Estimated by a model fitted to DFT

Crystal; Symmetry; System; Functional; Remark; Result
4H-SiC; -; As on Si's site next to Se on Si's site; ML-estimated HSE06; -; binding energy of the neutral pair 0.32 eV
HfO2; Pca21; vacancy left by a missing Hf atom with an extra Na atom between lattice sites as its nearest neighbour; surrogate HSE06; shallow levels aren't counted; transition level above valence band (-1/-3) 1.74 eV
c-Si; -; one Cu atom in an interstitial position paired with the Ag_Si substitutional defect at nearest-neighbour distance; ML-HSE06; -; binding energy of the pair in charge state -1 1.27 eV
rutile TiO2; -; Ta_i^+5; ML-predicted r2SCAN; -; migration barrier 1.32 eV
wurtzite GaN; P63mc; Zr_Ga substitutional defect immediately neighbouring an extra Fe atom between lattice sites; ML-predicted HSE06; -; binding energy of the complex formed via Zr_Ga(+1) + Fe_i(+1) → Zr_Ga–Fe_i(+2) -0.35 eV
beta-Ga2O3; C2/m; I on O's site next to interstitial F; ML-predicted HSE06; shallow levels aren't counted; (+2/+1) level measured from the valence band maximum 1.25 eV
BN; -; substitutional Cl on the N sublattice diffusing with a N vacancy in the +3 charge state, zinc-blende; estimated HSE06; -; diffusion barrier 6.7 eV
HfZrO4; Pc; Sr substituting for Hf immediately neighbouring Ge on the Hf sublattice, an ordered alloy; ML-HSE06; -; binding energy with the Fermi level at the conduction band's bottom -0.32 eV
α-quartz SiO2; -; F_i-Li_i complex; ML-HSE06; -; binding energy (positive if they attract) (F_i(-1) + Li_i(+1) → F_i–Li_i(0)) 1.49 eV
zinc-blende AlAs; F-43m; complex of Sr in place of one Al atom and substitutional Te on the As sublattice; estimated HSE06; shallow levels aren't counted; ε(+1/0) referenced to the valence band edge 0.19 eV
rhombohedral LaAlO3; R-3c; vacancy left by a missing Al atom next to one Ba atom in place of a host La atom; ML-estimated HSE06; -; complex binding energy, Ba_La(-1) + v_Al(+2) → Ba_La–v_Al(+1) 0.72 eV
ZnSe; -; Cr on interstitial sites [+1], zinc-blende; ML-estimated r2SCAN; -; energy barrier for diffusion (excluding formation) 0.45 eV
LiTaO3; R3c; As_int with charge +3, rhombohedral; estimated r2SCAN; -; migration barrier 1.89 eV
germanium; -; first-neighbour pair formed by Pt occupying one Ge site and the Zn-on-Ge substitution; ML-predicted HSE06; shallow levels aren't counted; transition level above valence band (-1/-2) 0.55 eV
corundum (Al2O3); -; La_Al-Ni_Al complex; ML-predicted HSE06; shallow levels aren't counted; thermodynamic 0/-1 level above the valence band 2.34 eV
wurtzite AlN; P63mc; nearest-neighbor pair of a Ti_Al substitution and P at a N site; estimated HSE06; shallow levels aren't counted; +2/+1 thermodynamic level (from VBM) 0.22 eV